Estimated by a model fitted to DFT

compound; symmetry; case; functional; remark; result
beta-Ga₂O₃; -; (Fe_Ga–Si_O) defect complex; surrogate HSE06; shallow levels aren't counted; (4+/3+) charge transition level above the VBM 1.72 eV
baddeleyite (ZrO₂); -; (Zn_Zr–Cᵢ) defect complex; estimated HSE06; shallow levels aren't counted; (-/2-) charge transition level below the CBM 1.49 eV
Y3Al5O12; Ia-3d; Zr migration by the interstitial mechanism, garnet, charge +2; ML-r2SCAN; -; migration barrier 1.32 eV
zinc-blende SiGe; F-43m; C on Si's site next to interstitial Ni, an ordered alloy; ML-HSE06; -; association energy (EF = Ev + Eg/2, positive = bound) 0.2 eV
cubic GaSb; -; (Ca_Ga–Na_Ga) defect complex; ML-HSE06; -; association energy (Ca_Ga⁻ + Na_Ga⁰ ⇌ (Ca_Ga–Na_Ga)⁻, positive = bound) 0.19 eV
Si3N4; P63/m; Y migration by the interstitial mechanism, β-phase, charge +3; ML-r2SCAN; -; migration barrier 0.28 eV
4H-SiC; P63mc; Ag on C's site next to Sc on Si's site; ML-predicted HSE06; shallow levels aren't counted; (2+/+) charge transition level below the CBM 2.86 eV
anatase TiO₂; -; (Be_Ti–Feᵢ) defect complex; estimated HSE06; -; association energy (Be_Ti⁻ + Feᵢ³⁺ ⇌ (Be_Ti–Feᵢ)²⁺, positive = bound) 1.53 eV
alpha-Al2O3; R-3c; Be on Al's site next to interstitial H; ML-estimated HSE06; -; association energy (neutral defects, positive = bound) 6.12 eV
wurtzite GaN; #186; (Mo_Ga–Hᵢ) defect complex; ML-estimated HSE06; -; association energy (Mo_Ga⁺ + Hᵢ⁺ ⇌ (Mo_Ga–Hᵢ)²⁺, positive = bound) -0.02 eV
periclase (MgO); -; (C_Mg–I_O) defect complex; ML-estimated HSE06; -; association energy (C_Mg²⁻ + I_O⁻ ⇌ (C_Mg–I_O)³⁻, positive = bound) 4.53 eV
cubic In₂O₃; -; (B_In–Ga_In) defect complex; ML-predicted HSE06; -; association energy (neutral defects, positive = bound) 0.03 eV